crystal  space group  system  functional  remark  result
Sr2InAlSe5  P32  magnesium at the aluminum position, in the growth that favours it most  ML-r²SCAN+rVV10 with HSE06 band edges  further charges may be stable  defect formation energy E^f for a mid-gap Fermi level 0.1 eV
KZn2(BO3)Cl2  R32  Cl on O's site, in the growth that favours it most  ML-r²SCAN with HSE06 band edges  further charges may be stable  defect formation energy E^f for a mid-gap Fermi level 1.7 eV
Na3InSb2  P21/c  native antimony interstitial  an ML model of the study of a defect (r²SCAN+rVV10, against HSE06's band edges)  further charges may be stable  mid-gap defect formation energy in the most favourable chemical-potential limit 1.5 eV
HfP2S6  Fdd2  vacancy on the sulfur sublattice, in the growth that favours it most  ML-r²SCAN+rVV10 with HSE06 band edges  further charges may be stable  defect formation energy E^f for a mid-gap Fermi level 0.8 eV
AlHTe  Immm  Te vacancy, in the growth that favours it most  ML-r²SCAN with HSE06 band edges  further charges may be stable  defect formation energy E^f for a mid-gap Fermi level 2.4 eV
Zn3BeSe4  P-43m  terbium at the zinc position, in the growth that favours it most  ML-r²SCAN with HSE06 band edges  further charges may be stable  defect formation energy E^f for a mid-gap Fermi level 1.7 eV
ordered ZnTe0.5Se0.5  P-4m2  copper at the zinc position  an ML model of the study of a defect (r²SCAN+rVV10, against HSE06's band edges, with one trapped carrier's self-interaction removed)  further charges may be stable  mid-gap defect formation energy in the most favourable chemical-potential limit 0.1 eV
BiAlBr4  P-42c  gallium at the bismuth position, in the growth that favours it most  ML-r²SCAN with HSE06 band edges  further charges may be stable  defect formation energy E^f for a mid-gap Fermi level 0.7 eV